ML estimates

## Sr6RhIr in Im-3m
ML-r²SCAN+rVV10 results
spin polarisation of the current: -13 %

## HfZrIrCu in F-43m
ML-r2SCAN results
spin polarisation of the current: 2 %

## Pd3Cu2Al in P-3m1
ML-r2SCAN results
spin polarisation of the current: 21 %

## YFe2MoPd3Rh2 in C2/m
ML-r2SCAN results
spin polarisation of the current: 13 %

## WNbCrMn in P4mm
ML-r2SCAN results
spin polarisation of the current: -19 %

## Sc4NiS2 in Cmcm
ML-r2SCAN results
spin polarisation of the current: 9 %

## Rh2MgIr in P4/mmm
ML-r2SCAN results
spin polarisation of the current: 1 %

## Zn2Fe13Co4Ir15 in R-3m
ML-r2SCAN results
spin polarisation of the current: 46 %

## Te6Pd5Ru in Immm
ML-r2SCAN results
spin polarisation of the current: 15 %

## Fe12Al3Sn in Pmma
ML-r2SCAN results
spin polarisation of the current: 77 %

## VW2Te4O2 in P3m1
ML-r²SCAN+rVV10 results
spin polarisation of the current: -11 %

## Ru2VCo in Fm-3m
ML-r2SCAN results
spin polarisation of the current: -22 %

## Tl5InIr2 in P-3m1
ML-r2SCAN results
spin polarisation of the current: 20 %

## Ba3RuF in C2/m
ML-r²SCAN+rVV10 results
spin polarisation of the current: -3 %

## EuMnCo2NiP4 in R-3
ML-r2SCAN results
spin polarisation of the current: 15 %

## VRh8Pt2 in F-43m
ML-r2SCAN results
spin polarisation of the current: -6 %

## CuAlSn2 in P21
ML-r2SCAN results
spin polarisation of the current: 15 %

## NiRh9Au2 in P4/mmm
ML-r2SCAN results
spin polarisation of the current: 1 %

## Ca2Ni3IrSn4 in P-4m2
ML-r2SCAN results
spin polarisation of the current: 10 %

## Sc2V in P4/nmm
ML-r2SCAN results
spin polarisation of the current: 3 %

## Cu3Ni3Sn2Bi16Se16S16 in P-1
ML-r2SCAN results
spin polarisation of the current: 9 %

## Zr5Ti35Cr8Pd4Rh28 in P4mm
ML-r2SCAN results
spin polarisation of the current: -7 %

## Ti2RuOs5B2 in P4/mbm
ML-r2SCAN results
spin polarisation of the current: 8 %

## Ca3Ni8Ga in R3m
ML-r2SCAN results
spin polarisation of the current: 5 %

## Er3Sc4Mn8In2Ga in P-3m1
ML-r2SCAN results
remark: 4f moments left out
spin polarisation of the current: 24 %

## Sr2LaCo2O7 in I4mm
ML-r²SCAN+U results
spin polarisation of the current: 100 %

## Ni7Pt in P-6m2
ML-r2SCAN results
spin polarisation of the current: 43 %

## EuMn14Cr9B27 in P-3m1
ML-r2SCAN results
spin polarisation of the current: -6 %

## Yb2Mg3In7Ni4 in R3m
ML-r2SCAN results
spin polarisation of the current: 20 %

## Y3SnCo2 in P4/mmm
ML-r2SCAN results
spin polarisation of the current: 52 %

## Cr2Pd5Rh in Immm
ML-r2SCAN results
spin polarisation of the current: 3 %

## Mn3HfSe6 in I4/mmm
ML-r2SCAN results
spin polarisation of the current: 98 %